Estimates for ideal, clean interfaces

Fm-3m LaTe(100) on R-3m Ba2PCl(10-14)
functional: surrogate r2SCAN+rVV10
remark: this method failed a lab check: work of separation
interface separation energy: 1.02 J/m^2

P63/mcm Sc5Si3(0001) on P63/mmc YSF(0001)
functional: surrogate r2SCAN+rVV10
remark: this method failed a lab check: work of separation
interface separation energy: 1.6 J/m^2

hexagonal magnesium diboride (10-11)/orthorhombic nickel germanide (101) interface
functional: surrogate r2SCAN+rVV10
interface separation energy: 2.6 J/m^2

cubic CoGa (110)/bcc tantalum (110) interface
functional: surrogate r2SCAN+rVV10
interface separation energy: 4.68 J/m^2